These calculated values have been blurred a little, so none is exact

* 4H-SiC in P63mc, complex of B on the C site and B in place of one C atom: approximate HSE06 ε(+1/0) measured down from the conduction band edge 3.22 eV
* baddeleyite-type HfO2, Mg on Hf's site next to Mg on Hf's site: approximate HSE06 (remark: the host may rearrange around Mg_Hf–Mg_Hf(0)) charge-neutral pair binding energy 0.39 eV